{"compound": "monolayer SnO on RuO2(110)", "method": "ML-r2SCAN+rVV10", "unrelaxed interfacial cleavage energy [J/m2]": 1.58}